Surrogate-model predictions

Task: estimate the estimated r2SCAN+rVV10 result for NbN(10-10) [P-6m2]/FeRh(110) [Pm-3m].
Answer: work per unit area to separate the interface into two free surfaces 3.23 J/m²